{"formula": "film of TlErS₂(0001) on calcium metaantimonate (101̄1)", "xc": "ML-r²SCAN+rVV10 with HSE06 band edges", "remark": "4f levels left out", "ΔEv (TlErS₂ relative to CaSb₂O₆) [eV]": 3.94}
{"formula": "film of CaNb₂O₄(010) on copper cadmium germanium selenide (001)", "xc": "ML-r²SCAN+rVV10 with HSE06 band edges", "ΔEv (CaNb₂O₄ relative to Cu₂CdGeSe₄) [eV]": 0.71}